Surrogate-model predictions

At the surrogate r2SCAN level, interstitial Fe atoms, q = +2 in Ge (diamond-cubic) shows a long-range migration barrier of 0.45 eV.
At the ML-estimated HSE06 level, the +2 state of mobile interstitial Ge in CdTe (zinc-blende) shows a rate-limiting migration barrier of 0.85 eV.
At the ML-r2SCAN level, Fe_Zn–V_Zn pair carrying total charge -3 in wurtzite ZnO shows a diffusion barrier of 1.02 eV.
At the ML-estimated HSE06 level, Mn migration by the interstitial mechanism in SiC (space group P63mc) (4H, charge +1) shows a long-range migration barrier of 3.47 eV.
According to estimated r2SCAN, the -4 state of Si on the Zr site paired with a Zr vacancy in tetragonal ZrO2 has a kinetic barrier to long-range diffusion of 3.5 eV.
At the ML-predicted HSE06 level, interstitially diffusing B, q = -1 in GaSb (space group F-43m) (zinc-blende) shows an activation energy for migration of 0.86 eV.
According to ML-predicted HSE06, interstitial Be in charge state +2 in Cu2O (space group Pn-3m) (cuprite) has an energy barrier for diffusion (excluding formation) of 0.6 eV.